Q: What does ML-r²SCAN give for orthorhombic Pt5 Si1 (Cmmm)?
A: The heat of formation is -0.30 eV atom⁻¹.

Q: What does ML-r²SCAN give for TaV5Mo4 (Cmce)?
A: The heat of formation is -0.09 eV atom⁻¹.

Q: What does ML-r²SCAN give for Ca2AgAu (Pmc21)?
A: The heat of formation is -0.59 eV atom⁻¹.

Task: estimate the ML-r²SCAN result for cubic Br6 Hg2 O1 Zn2 (Fd-3m).
Answer: heat of formation -0.79 eV atom⁻¹

Task: estimate the ML-r²SCAN result for trigonal Al2 Cu43 Ir14 (P-3).
Answer: heat of formation -0.02 eV atom⁻¹

Task: estimate the ML-r²SCAN result for triclinic Ca1 F5 Li1 (P1).
Answer: heat of formation -2.66 eV atom⁻¹

Task: estimate the ML-r2SCAN+rVV10 result for PmTaBr8 (P21/c).
Answer: heat of formation -1.47 eV atom⁻¹

Q: What does ML-PBEsol give for trigonal Al1 Co1 Ge2 Ni1 (P3m1)?
A: The heat of formation is -0.35 eV atom⁻¹.